Formula  Symmetry  Theory  Predicted VBM–CBM gap [eV]
Cs3Sr2PuO6  C2/m, monoclinic  ML-HSE06  3.0
Ra2As7I  P2_13, cubic  ML-HSE06  2.1
Y2Te3  P21/m  ML-HSE06  1.3
C15H23NO  C2, monoclinic  ML-HSE06  5.2